Neural-network predictions (not first-principles results)

When Mg substituting for Al (Mg_Al) in InAl2As3 (space group No. 9) is calculated with ML-r2SCAN+rVV10 with HSE06 band edges (remark: further charges may be stable), the (0/−) thermodynamic transition level above the valence band edge is 0.03 eV. We ran ML-r2SCAN with HSE06 band edges on Al on Ge's site in Sr2GeO4 (space group P21/c) (remark: further charges may be stable) and found that its (0/−) thermodynamic transition level above the valence band edge is 1.53 eV. We ran ML-r2SCAN with HSE06 band edges on Ti substituting for Y (Ti_Y) in Y2ZnS4 (space group No. 62) (remark: further charges may be stable) and found that its (0/−) thermodynamic transition level above the valence band edge is 2.92 eV. We ran ML-r2SCAN with HSE06 band edges on S substituting for P (S_P) in IrPTe (space group No. 61) (remark: further charges may be stable) and found that its (0/−) thermodynamic transition level above the valence band edge is 1.50 eV.